Estimated by a model fitted to DFT

{"compound": "germanium", "system": "substitutional P on the Ge site next to an interstitial C atom", "method": "ML-HSE06", "binding energy of the neutral pair [eV]": 0.97}
{"compound": "β-Ga2O3", "system": "S_O-O_i pair", "method": "ML-HSE06", "binding energy (positive if they attract) (S_O(0) + O_i(-2) → S_O–O_i(-2)) [eV]": 0.48}
{"compound": "crystalline InGaZnO4, with Ga and Zn ordered in rows", "system": "nearest-neighbor pair of a F atom at an interstitial site and a Mg atom occupying an In site", "method": "ML-estimated HSE06", "binding energy (positive if they attract) (between neutral defects) [eV]": 0.96}
{"compound": "4H-SiC", "system": "V_Si vacancy next to a copper interstitial", "method": "ML-estimated HSE06", "energy gain upon v_Si(-3) + Cu_i(+1) → v_Si–Cu_i(-2) [eV]": 4.35}
{"compound": "wurtzite AlN", "system": "nearest-neighbor pair of a Co interstitial and a Co_i interstitial", "method": "ML-estimated HSE06", "binding energy (positive if they attract) (Co_i(0) + Co_i(0) → Co_i–Co_i(0)) [eV]": 0.88}
{"compound": "wurtzite ZnO", "space_group": "P63mc", "system": "one N atom in place of a host O atom in the first coordination shell of substitutional Hf on the Zn site", "method": "estimated HSE06", "binding energy (positive if they attract) (Hf_Zn(+2) + N_O(0) → Hf_Zn–N_O(+2)) [eV]": 0.15}
{"compound": "hexagonal La2O3", "system": "Al on La's site next to Mg on La's site", "method": "estimated HSE06", "binding energy (positive if they attract) (between neutral defects) [eV]": 0.26}
{"compound": "monoclinic ZrO2", "system": "Se_O-W_Zr pair", "method": "ML-estimated HSE06", "binding energy (attraction positive) for Se_O(-1) + W_Zr(-1) + e⁻ → Se_O–W_Zr(-3) [eV]": 0.9}
{"compound": "Si-I", "system": "single Al atom replacing Si in the first coordination shell of substitutional Pd on the Si site", "method": "ML-HSE06", "binding energy of the neutral pair [eV]": 1.27}
{"compound": "alpha-CaF2", "system": "one Mo atom in place of a host Ca atom as a nearest neighbour of a single Hf atom replacing Ca", "method": "ML-estimated HSE06", "energy lowering upon pairing, Hf_Ca(+1) + Mo_Ca(0) → Hf_Ca–Mo_Ca(+1) [eV]": 0.83}
{"compound": "zinc-blende GaP", "system": "complex of In at a Ga site and a P vacancy", "method": "surrogate HSE06", "fixed-charge binding energy for In_Ga(0) + v_P(-2) → In_Ga–v_P(-2) [eV]": 0.73}
{"compound": "ZrSiO4", "space_group": "I41/amd", "system": "nearest-neighbor pair of substitutional Cl on the O sublattice and an Al_Zr substitution", "method": "surrogate HSE06", "stabilization energy of the pair in Al_Zr(0) + Cl_O(+1) → Al_Zr–Cl_O(+1) [eV]": 1.13}
{"compound": "Hf0.5Zr0.5O2 in hafnia's polar orthorhombic form, with Hf and Zr in alternate (001) planes", "system": "complex of Ba in place of one Zr atom and a Sc_Hf substitution", "method": "surrogate HSE06", "binding energy with the Fermi level at mid-gap [eV]": -0.18}
{"compound": "sinoite (Si2N2O)", "system": "Nb on Si's site next to W on Si's site", "method": "ML-predicted HSE06", "complex binding energy for total charge -1 [eV]": 0.61}
{"compound": "2H-WS2", "system": "nearest-neighbour configuration of Cl occupying one S site and Li occupying one W site", "method": "surrogate HSE06", "pair binding energy at total charge -2 [eV]": 2.3}
{"compound": "alpha-quartz SiO2", "space_group": "P3221", "system": "single Si vacancy adjacent to an extra H atom between lattice sites", "method": "ML-predicted HSE06", "association energy for v_Si(0) + H_i(+1) → v_Si–H_i(+1) [eV]": 1.47}
{"compound": "2H-WSe2", "system": "Be on W's site next to a vacancy of Se", "method": "estimated HSE06", "binding energy for E_F pinned at mid-gap [eV]": 0.97}
{"compound": "m-HfO2", "system": "interstitial Mn beside Mg replacing a Hf atom", "method": "ML-predicted HSE06", "fixed-charge binding energy for Mg_Hf(-2) + Mn_i(+1) → Mg_Hf–Mn_i(-1) [eV]": 1.35}
{"compound": "theta-Al2O3", "space_group": "C2/m", "system": "nearest-neighbor pair of a N atom at an interstitial site and W in place of one Al atom", "method": "ML-HSE06", "binding energy (positive if they attract) (W_Al(-1) + N_i(-1) → W_Al–N_i(-2)) [eV]": 0.27}
{"compound": "zinc-blende CdTe", "system": "In on Cd's site next to interstitial O", "method": "surrogate HSE06", "E_B (neutral) [eV]": 0.12}
{"compound": "cubic BN", "system": "one Li atom in an interstitial position and O occupying one N site side by side", "method": "surrogate HSE06", "binding energy (positive if they attract) (O_N(-1) + Li_i(+1) → O_N–Li_i(0)) [eV]": 2.42}
{"compound": "SiGe, ordered as zinc blende (the real alloy is random)", "system": "Sn on Si's site next to interstitial Mn", "method": "surrogate HSE06", "binding energy (attraction positive) for Sn_Si(0) + Mn_i(+2) → Sn_Si–Mn_i(+2) [eV]": 0.07}
{"compound": "bixbyite Y2O3", "system": "S_O-O_i pair", "method": "ML-predicted HSE06", "neutral binding energy [eV]": 2.36}
{"compound": "Cu2O", "space_group": "Pn-3m", "system": "C interstitial paired with interstitial N", "method": "surrogate HSE06", "binding energy for E_F pinned at the conduction band's bottom [eV]": 0.9}